Machine-learning estimates, not calculations

estimated r2SCAN+rVV10 run on P-62m Pt2Ge(11-21) on R-3 MnTiO3(01-12) (remark: this method failed a lab check: work of separation) finished: work per unit area to separate the interface into two free surfaces = 1.42 J/m^2
estimated r2SCAN+rVV10 run on Pm-3m YbIn(111) on P63/mmc La(0001) finished: work per unit area to separate the interface into two free surfaces = 2.09 J/m^2
estimated r2SCAN+rVV10 run on 3C-Ag(111)/trigonal SrMg2Sb2(0001) stack (remark: this method failed a lab check: work of separation) finished: work per unit area to separate the interface into two free surfaces = 1.12 J/m^2
estimated r2SCAN+rVV10 run on orthorhombic YSi(001)/hexagonal Nb4AlC3(0001) stack finished: work per unit area to separate the interface into two free surfaces = 2.99 J/m^2
estimated r2SCAN+rVV10 run on tetragonal Hf3Te2(001)/hexagonal AlN(11-20) stack (remark: this method failed a lab check: work of separation) finished: work per unit area to separate the interface into two free surfaces = 0.56 J/m^2
estimated r2SCAN+rVV10 run on hexagonal WN(10-12)/monoclinic Sr2Ru3O10(10-1) stack finished: work per unit area to separate the interface into two free surfaces = 4.78 J/m^2
estimated r2SCAN+rVV10 run on cubic TmMg(100)/3C-Ag(111) stack finished: work per unit area to separate the interface into two free surfaces = 2.38 J/m^2
estimated r2SCAN+rVV10 run on Na(110) on Nb2O5(111) (B-type pentoxide structure) (remark: this method failed a lab check: a work of adhesion's change between two substrates) finished: reversible work per unit area to separate the interface into two free surfaces = 1.34 J/m^2
estimated r2SCAN+rVV10 run on TiO2(112) (I41/amd)/orthorhombic Na2S5(011) stack finished: work per unit area to separate the interface into two free surfaces = 0.35 J/m^2
estimated r2SCAN+rVV10 run on cubic VN(100)/hexagonal MoP(10-10) stack finished: work per unit area to separate the interface into two free surfaces = 1.78 J/m^2
estimated r2SCAN+rVV10 run on P42/mnm SnO2(101) on R-3 CaPdF6(11-20) finished: work per unit area to separate the interface into two free surfaces = 1.28 J/m^2
estimated r2SCAN+rVV10 run on Fm-3m NiSi2(111) on R-3 YI3(0001) (remark: this method failed a lab check: work of separation) finished: work per unit area to separate the interface into two free surfaces = 0.31 J/m^2
estimated r2SCAN+rVV10 run on Cd(0001) on Nb-ended NbB2(0001) (aluminium diboride structure) (remark: this method has passed no lab check, and failed one on pairs that react) finished: reversible work per unit area to separate the interface into two free surfaces = 3.21 J/m^2
estimated r2SCAN+rVV10 run on P63/mmc Ru(10-10) on Fm-3m AgCl(100) (remark: this method failed a lab check: work of separation) finished: work per unit area to separate the interface into two free surfaces = 1.64 J/m^2
estimated r2SCAN+rVV10 run on cubic YZn(111)/hexagonal Re(0001) stack finished: work per unit area to separate the interface into two free surfaces = 3.32 J/m^2
estimated r2SCAN+rVV10 run on Fd-3m ZnCr2O4(100) on P63mc InN(11-20) finished: work per unit area to separate the interface into two free surfaces = 2.28 J/m^2